Estimates for ideal, clean interfaces

At the surrogate r2SCAN+rVV10 level, a cubic MgAu(110)/orthorhombic calcium titanate (100) stack (remark: this method failed a lab check: work of separation) shows a work of interfacial separation of 1.21 J/m2.